A fitted model's guesses for materials that may not exist (not first-principles results).

amorphous SiO2–HfO2 dielectric stack incorporating a layer of La–Nb–O with cation fractions of 75% La and 25% Nb by ML-DFT (r2SCAN) (remark: a learned potential made the glass; this method failed a lab check; the HfO2 is largely crystalline) => shift in threshold voltage -0.504 V
amorphous SiO2/HfO2 with an oxide layer of 50% Ga and 50% Na by ML-DFT (r2SCAN) (remark: a learned potential made the glass; this method failed a lab check; the HfO2 is largely crystalline) => shift in threshold voltage -0.855 V
amorphous SiO2–HfO2 dielectric stack incorporating a layer of Li–Sn–O with cation fractions of 75% Li and 25% Sn by ML-DFT (r2SCAN) (remark: a learned potential made the glass; this method failed a lab check; the HfO2 is largely crystalline) => shift in threshold voltage -0.705 V
amorphous SiO2/HfO2 with an oxide layer of 75% Nd and 25% Be by ML-DFT (r2SCAN) (remark: a learned potential made the glass; this method failed a lab check; the HfO2 is largely crystalline) => shift in threshold voltage -0.463 V
amorphous SiO2–HfO2 dielectric stack incorporating a layer of Na–V–O with cation fractions of 50% Na and 50% V by ML-DFT (r2SCAN) (remark: a learned potential made the glass; this method failed a lab check; the HfO2 is largely crystalline) => shift in threshold voltage -1.096 V
amorphous SiO2/HfO2 with a mixed-oxide dipole layer (50% Sr, 50% Mg, 10.9×10¹⁴ cations/cm²) by ML-DFT (r2SCAN) (remark: a learned potential made the glass; this method failed a lab check; the HfO2 is largely crystalline) => shift in threshold voltage -0.830 V
amorphous SiO2–HfO2 dielectric stack incorporating a layer of Eu–Yb–O with cation fractions of 75% Eu and 25% Yb by ML-DFT (r2SCAN) (remark: a learned potential made the glass; this method failed a lab check; the HfO2 is largely crystalline) => shift in threshold voltage -0.372 V
amorphous SiO2/HfO2 with an oxide layer of 50% Ag and 50% V by ML-DFT (r2SCAN) (remark: a learned potential made the glass; this method failed a lab check; the HfO2 is largely crystalline) => shift in threshold voltage -0.616 V